Surrogate-model predictions

compound & functional & remark & work of separation [J/m²] \\
\hline
cubic TiN (100)/NaCl-type PaN (111) & ML-r2SCAN+rVV10 & - & 2.83 \\
Fm-3m Mg2Sn(110) on Fddd Sc2Te3(001) & ML-r2SCAN+rVV10 & - & 0.6 \\
orthorhombic RuB$_{2}$ (100)/α-GaF$_{3}$ (0001) & ML-r2SCAN+rVV10 & this method failed a lab check: work of separation & 1.79 \\
P63/mmc V2GaC(0001) on P-62m TaN(10-11) & ML-r2SCAN+rVV10 & - & 4.36 \\
D0a Cu$_{3}$Al (100)/rhombohedral CaGa$_{2}$As$_{2}$ (11$\bar{2}$0) & ML-r2SCAN+rVV10 & this method failed a lab check: work of separation & 1.61 \\
C2/m In2Si2O7(110) on Fdd2 PdF4(010) & ML-r2SCAN+rVV10 & - & 1.34 \\
cubic LaMg$_{2}$ (111)/hexagonal Nd (0001) & ML-r2SCAN+rVV10 & - & 1.71 \\
tetragonal TaRu (111)/cubic AuZn (110) & ML-r2SCAN+rVV10 & - & 3.58 \\
hexagonal close-packed Os (10$\bar{1}$1)/tetragonal NbPd$_{3}$ (112) & ML-r2SCAN+rVV10 & - & 5.4 \\
R-3c Ni3C(11-23) on P63/m Nb3Te4(10-10) & ML-r2SCAN+rVV10 & - & 1.95 \\
orthorhombic TlAgTe (001)/trigonal GaAsO$_{4}$ (0001) & ML-r2SCAN+rVV10 & - & 0.97 \\
hexagonal Ho (10$\bar{1}$0)/β-Zr$_{2}$N$_{2}$S (0001) & ML-r2SCAN+rVV10 & this method failed a lab check: work of separation & 3.02 \\
cubic LaH$_{2}$ (111)/cubic NiAl (110) & ML-r2SCAN+rVV10 & - & 1.8 \\
Pm-3m VIr3(110) on Fm-3m ZrC(100) & ML-r2SCAN+rVV10 & - & 3.39 \\
TiO$_{2}$ (100) (P4$_{2}$/mnm)/orthorhombic GeS (100) & ML-r2SCAN+rVV10 & - & 0.36 \\
hexagonal WB$_{2}$ (0001)/tetragonal CsAgO (101) & ML-r2SCAN+rVV10 & this method failed a lab check: work of separation & 0.65 \\
NbN (001) covered by Y (0001) & ML-r2SCAN+rVV10 & this method has passed no lab check, and failed one on pairs that react & 2.68 \\
tetragonal CuAl$_{2}$ (110)/α-Ta (110) & ML-r2SCAN+rVV10 & - & 3.88 \\
tetragonal YSi$_{2}$ (001)/CsCl-type TbMg (110) & ML-r2SCAN+rVV10 & - & 2.2 \\
cubic PrB$_{6}$ (111)/tetragonal TaMoN (001) & ML-r2SCAN+rVV10 & - & 1.45 \\
D88 Ti$_{5}$Si$_{3}$ (10$\bar{1}$0)/cubic TiNiSn (110) & ML-r2SCAN+rVV10 & this method failed a lab check: work of separation & 3.77 \\
cubic SrTe (100)/yellow TlI (001) & ML-r2SCAN+rVV10 & - & 0.43 \\
pyrite-type PtAs$_{2}$ (110)/cubic ScNiBi (110) & ML-r2SCAN+rVV10 & - & 2.19 \\
Fm-3m K2S(110) on I-42m Cu2ZnSiTe4(110) & ML-r2SCAN+rVV10 & - & 0.6 \\